Estimates from a network trained on simulations for materials that may not exist.

We ran ML-r²SCAN+rVV10 on the (001) face of C₂₀H₁₃ClS in P1̄ (from the bulk band edges) and found that its E_vac − E_VBM is 4.9 eV.
When the (110) face of Rb₂HgGeTe₄ in I4̄2m (from the bulk band edges) is calculated with ML-HSE06, the E_vac − E_VBM is 3.5 eV.
When the (001) face of K₇O₂I₂Br in I4/mmm is calculated with an ML model of the study of adsorption in HSE06+D4 (starting from r²SCAN's structures), the ΔE_F* (HSE06+D4) is -0.5 eV.
We ran ML-RPBE on the (102) face of ScTi₂FeCu₂Ni₅ in P4/nmm and found that its ΔE_N (RPBE) is -1.4 eV.
We ran an ML model of the study of a defect (r²SCAN+rVV10, against HSE06's band edges) on Brᵢ in MgAl₂GeP₃N in Pnma (remark: further charges may be stable) and found that its E_f(defect) at E_F = (E_V + E_C)/2 for the most favorable chemical potentials is 4.5 eV.
We ran an ML model of the study of a defect (r²SCAN, against HSE06's band edges, with one trapped carrier's self-interaction removed) on Hᵢ in Cs₂CdZn₂O₄ in C2/m (remark: further charges may be stable) and found that its E_f(defect) at E_F = (E_V + E_C)/2 for the most favorable chemical potentials is 0.2 eV.
When the (001) face of Ba₂PtSe in P4/mmm (from the bulk band edges) is calculated with ML-HSE06, the E_vac − E_VBM is 4.7 eV.
We ran ML-r2SCAN on RbNbO₂F in P4/mmm and found that its formation energy per atom is -2.8 eV atom⁻¹.